According to ML-DFT (r2SCAN), Li14Th7Sc5Pt14Au in Pmm2 has a plasma frequency of 2.7 eV.